Estimates, from a fitted model

Columns: ML-estimated band-gap energy [electron volts]; ML-estimated melting point [K]
Tl0.8In0.53Sn0.47Se2 is 1.40 894
Cs2AgBi0.41Sb0.59Br6 is 2.14 808
In0.7Ga0.3N (indium gallium nitride) is 1.39 1716
Mg0.8Sn0.2O (magnesium tin oxide) is 3.85 1890
TlTbS2 (thallium terbium sulfide) is 1.98 1587
NaIn0.92Mn0.08Te2O6 is 3.66 1118
AgAuS4 (silver gold sulfide) is 1.26 851
Nd3Zn0.08Mg0.42SiS7 is 2.70 1618
B0.7Ga0.3N [No. 216] is 5.39 1831
Ir0.06Os0.94S2 is 1.92 1872
CdYClO2 is 4.10 1705
Pd(ClO3)2 is 2.38 401
Li2Zn2S3 is 3.76 1420
MgTe2H2O6 is 4.25 860
BeCl0.2Br1.8 is 6.51 587
KN5PbO9 is 3.10 546
Tl4CdBr6 (thallium cadmium bromide) [No. 128] is 3.14 625
Ce2GaN3 is 2.38 2022
Co2Ge3O6 is 2.55 1322
Rb2Cd0.25Ca0.75Se2O6 is 4.94 1055
KSbP0.6Ge1.4S6 is 2.53 845
Cd0.08Mg0.92Al2Se2Te2 is 2.90 1348
AsH9Au0.99Ga0.01C3I3 is 1.88 445
In2SiPbS6 is 2.24 1151